Surrogate-model predictions for materials that may not exist (not calculations):

Q: What does ML-r²SCAN+rVV10 give for K5NaBr6 in C2/m (at 300 K)?
A: The isotopically pure lattice thermal conductivity is 1.1 W m-1 K-1.

Q: What does ML-r²SCAN+rVV10 with HSE06 band edges give for I-4 ZnGa2S4(100) on I-4 ZnGa2Se4(100)?
A: The valence-band offset (ZnGa2S4 minus ZnGa2Se4) is -0.7 eV.

Task: estimate the ML-DFT (r2SCAN) result for amorphous W82B8Ti10 (remark: a learned potential made the glass).
Answer: formation energy E_f 0.3 eV atom⁻¹

Q: What does ML-r²SCAN+rVV10 give for V5Te8 in C2/m, monoclinic?
A: The enthalpy of formation is -0.6 eV atom⁻¹.

Task: estimate the ML-r²SCAN+U and HSE06 result for Li2MgMo2O8 in P1, triclinic.
Answer: ε(0) 7

Q: What does ML-DFT (r2SCAN) give for CoAl3 in P6_3/mmc, hexagonal?
A: The average linear thermal expansion coefficient at room temperature is 10 ×10⁻⁶ K⁻¹.

Q: What does ML-DFT-LDA give for SrNb2O6 in C222?
A: The predicted band gap is 2.6 eV.

Q: What does ML-DFT (r2SCAN) give for Li2YAg9 in I-43d, cubic?
A: The predicted band gap is 0.0 eV.

Q: What does ML-DFT (r2SCAN) give for a neutral Be vacancy in BeZrN2 in P3m1 (Be-rich)?
A: The defect formation energy is 4.6 eV.

Task: estimate the ML-r²SCAN+rVV10 result for Al(111)/monolayer TiS3.
Answer: unrelaxed separation energy per unit area 1.4 J m⁻²

Q: What does ML-r²SCAN+rVV10 give for amorphous As31S69 (remark: a learned potential made the glass)?
A: The E-modulus is 13 GPa.

Task: estimate the ML-DFT (r2SCAN) result for a SbW gate on a-ZrO2 (remark: a learned potential made the glass; this method failed a lab check).
Answer: effective work function (EWF) 4.5 eV